Estimated by a model fitted to DFT

Within surrogate HSE06, a single F interstitial as a nearest neighbour of Fe occupying one Si site in 4H-SiC is found to have an equilibrium binding energy at the conduction band's bottom of -0.05 eV.
Within ML-HSE06, Sr on Hf's site next to interstitial Ni in monoclinic HfO2 [P21/c] is found to have a binding energy in the neutral charge state of 4.55 eV.
A nearest-neighbor pair of an extra, interstitial cobalt atom and silicon at a nitrogen site in wurtzite GaN [P63mc] was studied in ML-HSE06, where its binding energy with pair and constituents neutral equals 2.69 eV.
Co in interstitial configuration in the +1 charge state in bulk hexagonal BN was studied in ML-estimated r2SCAN, where its rate-limiting migration barrier equals 0.19 eV.
A complex of the Li-on-Zr substitution and Si substituting for O at nearest-neighbour separation in monoclinic ZrO2 [P21/c] was studied in estimated HSE06, where its binding energy at E_F = the conduction band's bottom equals -0.85 eV.
The S_O-H_i pair in crystalline InGaZnO4, with Ga and Zn ordered in rows was studied in estimated HSE06, where its binding energy (positive if they attract) (Fermi level at mid-gap) equals 0.15 eV.
A nearest-neighbor pair of a Na_Si substitution and a B_Si substitution in α-quartz SiO2 was studied in surrogate HSE06, where its binding energy with the Fermi level at the conduction band's bottom equals -1.79 eV.
Within ML-HSE06, Fe_i(+3) in rutile TiO2 is found to have a migration barrier of 0.77 eV.
Within estimated HSE06, substitutional F on the O site directly beside the Sb-on-Ga substitution in beta-Ga2O3 (remark: shallow levels aren't counted) is found to have a thermodynamic charge transition level (+3/+1) from the valence band of 2.64 eV.
Within estimated HSE06, Li in place of one La atom next to a P atom occupying an O site in A-type La2O3 (remark: shallow levels aren't counted) is found to have a transition level above valence band (-2/-3) of 3.26 eV.
Within ML-estimated r2SCAN, Ru in interstitial configuration in the +3 charge state in wurtzite AlN is found to have a long-range migration barrier of 2.45 eV.
Within ML-predicted HSE06, S on O's site next to interstitial Na in alpha-Al2O3 [R-3c] is found to have a complex binding energy for total charge -1 of 0.66 eV.